## largely disordered Re$_{3}$W in contact with ZrO$_{2}$
ML-r2SCAN results
remark: a learned potential made the glass; this method failed a lab check
effective work function: 4.2 eV

## ErGaO$_{3}$ (Pnma)
ML-r2SCAN results
shear modulus: 97 GPa

## Ba7PtGa4 (Cm)
ML-r2SCAN results
plasma frequency: 1.5 eV

## BaMnOF4 (Pca21)
ML-r²SCAN+U results
estimated band gap: 2.4 eV

## Ca$_{8}$PdGa$_{2}$ (C2/m), migration of the Ca vacancy, path: the easiest
ML-r²SCAN+rVV10 on a learned potential's paths results
migration barrier: 0.3 eV

## Y$_{4}$Bi$_{2}$S$_{9}$ (P$\bar{3}$c1)
ML-r²SCAN+rVV10 results
electron effective mass: 1.3 electron masses

## (001) ordered Te$_{0.5}$Se$_{0.5}$N$_{2}$ surface (P2$_{1}$)
ML-r²SCAN+rVV10 results
ionization energy: 6.1 eV

## GaAsSb (Sb content 87.5%)–In$_{0.25}$Ga$_{0.75}$As$_{0.25}$Sb$_{0.75}$ heterointerface (substrate: InP(001))
ML-HSE06+SOC results
remark: this method failed a lab check
electron barrier from the first layer into the second: -0.3 eV

## Fm-3m Li2S(111) on P63/mmc WSe2(0001)
ML-r²SCAN+rVV10 with HSE06 band edges results
valence offset (film less substrate): -0.2 eV

## melt-quenched amorphous GeSiTeSeS (atomic ratio Ge:Si:Te:Se:S = 12:13:60:5:10)
an ML model of a learned potential results
density: 4.6 g/cm³

## AlGaFeRhO6 (P63/mmc), O vacancy
ML-DD-RSH-CAM results
remark: further charges may be stable
transition level above valence band (+1/0): 2.1 eV

## Re$_{2}$SiP$_{2}$ (P$\bar{4}$c2), interstitial P diffusion, path: the easiest
ML-HSE06 on a learned potential's paths results
migration barrier: 0.9 eV

## amorphous Mo74Ge26 oxide
ML-r2SCAN results
remark: a learned potential made the glass
static dielectric constant: 10

## (001) La$_{5}$AuPo$_{4}$ surface (I4/m)
ML-r²SCAN+rVV10 results
work function: 3.0 eV

## FeCr$_{2}$ (Fd$\bar{3}$m), neutral $\mathrm{V_{Fe}}$, Fe-rich growth conditions
ML-r2SCAN results
formation energy: 2.3 eV

## Gd(SeO3)F (P21/c)
ML-r2SCAN results
hole mass: 4 m_e